These calculated values have been blurred a little, so none is exact

{"formula": "α-Al2O3", "sg": "R-3c", "case": "complex of Hf on the Al site and an extra, interstitial O atom", "xc": "approximate HSE06", "remark": "the host may rearrange around Hf_Al–O_i(-2)", "-1/-2 thermodynamic level (from VBM) [eV]": 7.9}